Q: What does an ML model of a learned potential give for a-Se37Si25S21Sb14Ge3?
A: The density is 3.23 g/cm³.

Task: estimate the ML model of a learned potential result for a-TaO2.32N0.12.
Answer: density 6.09 g/cm³

Task: estimate the ML model of a learned potential result for a-Te51Sb28Si21.
Answer: density 5.06 g/cm³

Q: What does an ML model of a learned potential give for amorphous Si73Y18Ta9 oxide?
A: The density is 3.17 g/cm³.